Output of a DFT surrogate for possibly hypothetical materials (not first-principles results).

Formula  Method  Remark  Φm,eff [eV]
CuTc in contact with Al2O3, with 4.5 O/nm² at the interface  ML-r2SCAN  a learned potential made the glass; this method failed a lab check  5.13
crystalline Hf3TaC4 in contact with ZrO2  ML-r2SCAN  a learned potential made the glass; this method failed a lab check  4.00